Output of a DFT surrogate (not first-principles results).

formula & space group & functional & direct absorption coefficient at 589 nm [per μm] \\
\hline
K3Lu2HfF13 & P1 & ML-r2SCAN shifted to the HSE06 gap & 0.0 \\